# Neural-network predictions for real and hypothetical materials

Crystal	Space group	Functional	ε(0)
Ba3SrMo2O10	Pnnm	ML-DFT-HSE06	31.2
Zn5TeS4	I-4	ML-r2SCANh	8.7
SnMnP2O7	C2, #5	ML-r2SCAN+U and HSE06	16.4
Mg10VO12	C2	ML-r2SCAN+U and HSE06	11.3
NaYbCl4	I41/a	ML-r2SCAN and HSE06	9.2
Na2Cu(SO4)2·6H2O	P21/c	ML-DFT-r2SCAN	5.68
Cu3VTeS3	R3m	ML-DFT-r2SCAN	8.1
Fr4Cs2K2La2HgCl16	P-1, #2	ML-r2SCAN and r2SCAN+rVV10	7.1